# Output of a DFT surrogate for materials that may not exist

Calculations on interstitial Bi in LaBi3Te6 [P21/m] with ML-r2SCAN+rVV10 with HSE06 band edges (remark: further charges may be stable) yield a (1+/0) charge transition level above the VBM of 1.06 eV.
With ML-GW (G0W0@r2SCAN), we obtain for Ti4TlGaO11 [C2/m] an estimated energy band gap of 3.37 eV.